Estimates for ideal, clean interfaces

According to surrogate r²SCAN+rVV10, the Na4OI2(001)/Zr3GeO8(001) interface has a work of separation of 0.3 J/m^2.

According to surrogate r²SCAN+rVV10, the YSi(001)/SrHfO3(010) interface (remark: this method failed a lab check: work of separation) has a work of separation of 1.63 J/m^2.

According to surrogate r²SCAN+rVV10, TiN(001) in contact with ZrC(110) (remark: this method has passed no lab check, and failed one on pairs that react) has a work of separation of 2.58 J/m^2.

According to surrogate r²SCAN+rVV10, the Sr(0001)/hexagonal BN(0001) interface (remark: this method failed a lab check: work of separation) has a work of separation of 0.36 J/m^2.

At the surrogate r²SCAN+rVV10 level, the TiAl3(101)/Cu2MgSiS4(010) interface (remark: this method failed a lab check: work of separation) shows a work of separation of 1.46 J/m^2.

At the surrogate r²SCAN+rVV10 level, the Fe(110)/NiAs(10-11) interface shows a work of separation of 3.58 J/m^2.

At the surrogate r²SCAN+rVV10 level, the CeO2(111)/PtF4(110) interface shows a work of separation of 1.04 J/m^2.

At the surrogate r²SCAN+rVV10 level, the CoPt(001)/HfMo2(100) interface shows a work of separation of 5.26 J/m^2.

According to surrogate r²SCAN+rVV10, the Ag(100)/YGa2(0001) interface has a work of separation of 2.2 J/m^2.

At the surrogate r²SCAN+rVV10 level, the IrO2(101)/Zr2Ni(110) interface shows a work of separation of 6.38 J/m^2.

At the surrogate r²SCAN+rVV10 level, the ZnPtF6(01-12)/RhF3(01-12) interface shows a work of separation of 1.76 J/m^2.

According to surrogate r²SCAN+rVV10, Be(0001) in contact with TiAl-ended Ti3AlN(001) (remark: this method has passed no lab check, and failed one on pairs that react) has a work of separation of 2.88 J/m^2.